Values estimated by a neural network for possibly hypothetical materials.

[ML-r2SCAN+rVV10 with HSE06 band edges] monolayer PtSe2 on Ti(11-20) (remark: this method failed a lab check): Schottky barrier to the conduction band = 1.78 eV
[ML-DFT-r2SCAN] Ni alloyed with Tl (T = 700 K): free energy of grain boundary segregation = -0.97 eV
[ML-DFT-r2SCAN] LiLaSe2 in R-3m: electron effective mass = 0.55 m_0
[ML-DFT-HSE06] SrPd3Rh4O12 in Im-3: estimated energy gap = 0.00 eV
[ML-r2SCAN+rVV10] P63/mmc Mo2GaC(0001) on Pm-3m SrTiO3(100) (remark: this method failed a lab check): ideal work of separation (W_sep) = 2.61 J/m²
[ML-DFT-r2SCAN] GaCr4P6 in Cmmm, Ga/Cr site exchange, charge: 0: ΔE for site exchange of a nearby atom pair = 2.08 eV
[ML-DFT-r2SCAN] Pt, dilute Ga dopant: solution energy referenced to the solute's elemental chemical potential = -1.84 eV
[ML-r2SCAN with HSE06 band edges] VOI in Pmmn, oxygen self-interstitial (O_i), in the growth regime where the defect forms most readily (remark: further charges may be stable): ΔHf (EF = E_VBM + Eg/2) = 2.26 eV
[ML-r2SCAN+rVV10] P-3m1 Rb2PtC2(10-10) on Fd-3m MgAl2O4(110) (remark: this method failed a lab check): ideal work of separation (W_sep) = 0.54 J/m²
[ML-HSE06+SOC] interface of In0.4375Al0.5625As0.5Sb0.5 with Al0.5625In0.4375As, (001) orientation, at the in-plane lattice constant of InP (remark: this method failed a lab check): valence band offset (In0.4375Al0.5625As0.5Sb0.5 relative to In0.4375Al0.5625As) = 0.61 eV
[ML-r2SCAN+U] FeHgAg2F7 in Imma: bulk modulus B = 72 GPa
[ML-r2SCAN+rVV10] Si0.56Zr0.44O1.48N0.35 glass (remark: a learned potential made the glass): dens. = 3.82 g/cm3
[an ML model of a learned potential] SiO2–La2O3–Y2O3 glass (66.7 mol% SiO2, 19.3 mol% La2O3, 14 mol% Y2O3): dens. = 4.26 g/cm3
[ML-DFT-r2SCAN] Ga2InYS6(01-11) in P3_1: E_surf = 0.47 J/m²
[ML-r2SCAN+rVV10] GeP2S6 homobilayer (remark: this method failed a lab check): work of adhesion (Wad) = 0.259 J/m²
[ML-r2SCAN with HSE06's shift] ZrO2–La2O3–Al2O3 glass (75 mol% ZrO2, 19.4 mol% La2O3, 5.6 mol% Al2O3) (remark: a learned potential made the glass; this method failed a lab check): estimated band gap energy by the Tauc method = 5.26 eV